{"formula": "Ca5PbCl12", "sg": "C2/m", "xc": "ML-r2SCAN shifted to the HSE06 gap + SOC", "long-wavelength birefringence": 0.050}
{"formula": "BaOsTeSe6", "sg": "P312", "xc": "ML-r2SCAN shifted to the HSE06 gap", "long-wavelength birefringence": 0.68}